Formula  Space group  Case  Method  Remark  Result
P7F7NO3Se  P-1  -  ML-r2SCAN+rVV10  -  E_coh per atom 4.3 eV/atom
Ag2PS3  P212121  -  ML-r2SCAN  -  Poisson's ratio 0.34
Fm-3m TiN(100) on Fddd Sc2S3(001)  -  -  ML-r2SCAN+rVV10  -  interface dipole -1.3 eV
C5H6N3F  P-1  -  ML-r2SCAN+rVV10  -  energy separation between the two highest valence bands 0.08 eV
LaAlAg4Au5N3  P-4m2  -  ML-r2SCAN  -  reflectivity at 550 nm 41 %
Y2(SO4)3  R-3c  -  ML-r2SCAN+SOC  -  magnitude of the valence-band spin splitting 0.0 meV
Sc3Zn2HfGa3  P-62m  -  ML-r2SCAN  -  Poisson's ratio 0.22
Bi4In2S9  P-3c1  interstitial H atom (H_i), in the growth environment that most promotes this defect  ML-r2SCAN+rVV10 with HSE06 band edges  further charges may be stable  formation energy at the VBM for charge state +1 0.2 eV
B2Ni2ScO4S2  I4/mmm  -  ML-r2SCAN+rVV10  -  C13 42 GPa
In0.875Al0.125As0.875P0.125/In0.5Al0.5As0.5P0.5 on a (001) InAs substrate  -  -  ML-HSE06+SOC  -  estimated band gap Eg of In0.875Al0.125As0.875P0.125 0.6 eV
TlGe3As2Cl3  Pbcm  -  ML-r2SCAN+rVV10  -  electron effective mass along the c axis 0.3 m₀
zirconium (10-11) deposited on zinc silicon nitride (100)  -  -  ML-r2SCAN+rVV10 with HSE06 band edges  this method failed a lab check  hole Schottky barrier 2.9 eV
Zr6Sb6PdAu2  Cm  -  ML-r2SCAN  -  unscreened plasma energy (minimum over polarisation directions) 1.5 eV
Sm2CuSc2  C2/m  -  ML-r2SCAN  -  reflectivity at 650 nm 57 %
Cs4RbF5  I4/m  -  ML-HSE06  -  linear birefringence 0.00
Ca3Rh4Zn  P4/mmm  -  ML-r2SCAN  -  transverse elastic wave velocity vt 2.3 km s⁻¹